## ZnSiAs₂ (110) with a LaOCl (001) overlayer
ML-r2SCAN+rVV10 results
interfacial dipole shift: 0.00 eV

## P-3m1 CaZn2P2(0001) on Cmce KO(111)
ML-r2SCAN+rVV10 results
interfacial dipole shift: 2.19 eV

## ZnIn₂Se₄ (100) with a Ti (0001) overlayer
ML-r2SCAN+rVV10 results
interfacial dipole shift: -0.69 eV

## InGaZnO₄ (112̄0) with a TaAs (103) overlayer
ML-r2SCAN+rVV10 results
interfacial dipole shift: 0.61 eV

## MgTa₂O₆ (100) with a HfPdSn (110) overlayer
ML-r2SCAN+rVV10 results
interfacial dipole shift: -0.61 eV

## Fm-3m SrO(100) on Cmcm CaSeO4(010)
ML-r2SCAN+rVV10 results
interfacial dipole shift: -0.95 eV

## RbHoO₂ (101̄4) with a ZrTe₂ (0001) overlayer, fit 2
ML-r2SCAN+rVV10 results
interfacial dipole shift: 1.21 eV

## Y₃Al₅O₁₂ (110) with a LaOF (100) overlayer
ML-r2SCAN+rVV10 results
interfacial dipole shift: -0.75 eV

## Cu₂CdSnS₄ (001) with an Au (110) overlayer
ML-r2SCAN+rVV10 results
interfacial dipole shift: 0.43 eV

## Rb₂PtS₂ (011) with a TlSbTe₂ (112̄0) overlayer, fit 2
ML-r2SCAN+rVV10 results
interfacial dipole shift: 1.69 eV

## Fm-3m PbTe(111) on P63mc GaN(0001)A
ML-r2SCAN+rVV10 results
interfacial dipole shift: -0.52 eV

## AlGaAs₂ (001) [zincblende (100)] with a TiAl₃ (101) overlayer
ML-r2SCAN+rVV10 results
interfacial dipole shift: 0.00 eV

## CaS (100) with a PtSb (101̄0) overlayer
ML-r2SCAN+rVV10 results
interfacial dipole shift: 0.81 eV

## Ba₄Sb₂O (001) with an Al (111) overlayer
ML-r2SCAN+rVV10 results
interfacial dipole shift: 1.23 eV

## KLuS₂ (0001) with a TiO₂ (100) (P4₂/mnm) overlayer
ML-r2SCAN+rVV10 results
interfacial dipole shift: 3.38 eV

## ZnO (101̄0) with a Ho (101̄1) overlayer
ML-r2SCAN+rVV10 results
interfacial dipole shift: -0.95 eV

## SrMg₂As₂ (0001) with a HfIr₃ (100) overlayer
ML-r2SCAN+rVV10 results
interfacial dipole shift: 2.16 eV

## BaAgSb (101̄0) with a HgCdO₂ (100) overlayer
ML-r2SCAN+rVV10 results
interfacial dipole shift: 0.90 eV

## Fd-3m ZrW2(111) on R-3c CaCO3(10-11)
ML-r2SCAN+rVV10 results
interfacial dipole shift: 1.74 eV

## CaF₂ (111) with a MgAu (111) overlayer
ML-r2SCAN+rVV10 results
interfacial dipole shift: 1.16 eV

## rhombohedral LaAlO₃ (101̄4) with an InGaAs₂ (100) [zincblende (110)] overlayer
ML-r2SCAN+rVV10 results
interfacial dipole shift: 1.13 eV

## NaNO₃ (0001) with a Sn (101) overlayer
ML-r2SCAN+rVV10 results
interfacial dipole shift: 0.12 eV

## SrH₂ (100) with a MgMoO₄ (110) overlayer
ML-r2SCAN+rVV10 results
interfacial dipole shift: -0.28 eV

## NaF (100) with a CoSi (100) overlayer
ML-r2SCAN+rVV10 results
interfacial dipole shift: 1.99 eV